Estimates, from a fitted model

ML-estimated volume per atom [Å³/atom]
LiGaCuSnF10: 12.2
Eu<sub>5</sub>Pt<sub>3</sub>: 28
TeH<sub>8</sub>Co<sub>4</sub>O<sub>2</sub>F<sub>4</sub>: 10.3
Ba2Eu2CaIrO8: 14.8
Mg<sub>2</sub>V<sub>3</sub>Sb<sub>3</sub>O<sub>14</sub>: 12.7
Rb<sub>3</sub>Tm<sub>4</sub>ClO<sub>11</sub>: 15.9
Mn<sub>2</sub>Fe<sub>8</sub>Co<sub>3</sub>Ni<sub>3</sub>Ge<sub>9</sub>: 12.6
Sr<sub>3</sub>NbGa<sub>3</sub>Si<sub>0.6</sub>Ge<sub>1.4</sub>O<sub>14</sub>: 13.4
Rb3Cu3HBr8O: 28
H<sub>8</sub>PdC<sub>6</sub>Hg<sub>4</sub>Cl<sub>2</sub>: 14.2
CuTe<sub>3</sub>AsPb: 29
Ho7Hf2Au2: 27
Li<sub>2</sub>HgS<sub>2</sub>: 19.7
AgPS<sub>16</sub>F<sub>6</sub>: 22
AgB<sub>5</sub>S<sub>8</sub>: 18.3
La<sub>4</sub>Si<sub>2</sub>Te<sub>3</sub>O<sub>7</sub>: 18.5